CaNiSb2P2O10 (P3m1) / ML-r2SCAN+U / hole eff. mass: 2.91 m₀